# A fitted model's guesses for possibly hypothetical materials

ML-r2SCAN, quasi-harmonic to first order run on Mg4Pd5Sn4 [P-43m] finished: direction-averaged linear expansion coefficient α_L(300 K) computed with the r2SCAN functional = 14.4 10⁻⁶/K
ML-r2SCAN, quasi-harmonic to first order run on Y2InZn16 [P21] finished: direction-averaged linear expansion coefficient α_L(300 K) computed with the r2SCAN functional = 18.5 10⁻⁶/K
ML-r2SCAN, quasi-harmonic to first order run on Na5Sr4(AsO4)4F [I-4] finished: direction-averaged linear expansion coefficient α_L(300 K) computed with the r2SCAN functional = 18.3 10⁻⁶/K
ML-r2SCAN, quasi-harmonic to first order run on Pa2Ti3Al4Ga6Cu5 [P4/mmm] finished: direction-averaged linear expansion coefficient α_L(300 K) computed with the r2SCAN functional = 11.7 10⁻⁶/K